Estimates from a network trained on simulations for real and hypothetical materials:

ML-r2SCAN+rVV10 predicts that Cs<sub>3</sub>La<sub>2</sub>PuS<sub>6</sub> [C2/m, no. 12] has a conduction-band effective mass of 15.9 mₑ.
ML-hybrid DFT (HSE06) predicts that amorphous Ta55Si45 oxide (remark: a learned potential made the glass) has an estimated E<sub>g</sub> (with band tails) of 5.01 eV.